Estimates, from a fitted model

Columns: ML-estimated atomic volume [Å^3]; ML-estimated thermal conductivity [W m⁻¹ K⁻¹]; ML-estimated Debye temperature [K]; ML-estimated bulk modulus B [gigapascals]
Se2Sb: 26.8 1.35 170 30
Te0.03Se0.97 [#225]: 28.0 1.01 150 15
BiMg [#194]: 28.8 13.9 160 35
CaTeIrO6: 12.86 5.6 370 100
VCsHCl7: 26.3 0.70 150 9
SiI4O8H14S2F6: 14.71 0.92 190 11
Mn2.4Ni0.6Se3O10H2: 12.99 1.57 330 47
NbTe1.84Se0.16: 25.9 1.73 190 48
NaBe2F5: 11.81 3.55 420 31
VAs2O7: 12.75 4.02 430 49
Ho4Y: 31.3 9.4 190 40
CoFeRbAs2HO9: 13.25 2.41 370 63
Ni3V3Sb4: 17.16 3.42 310 110
Rh2BaSi2: 20.0 22.7 300 71
YMg5Ir: 21.8 22.8 310 61
RhHg: 16.40 63 220 160
SeCl6: 27.6 1.25 150 9
NbEr3S7: 20.4 0.87 300 75
Y2BaCs7B15O30: 15.59 1.67 300 35
CsGa2As5O16: 14.43 3.50 370 51
W2Pr2O7: 13.00 3.21 410 160
Li3Ca0.36Sr0.64MnN3: 11.45 3.39 530 77
V2Y3Li5O12: 11.36 2.34 530 90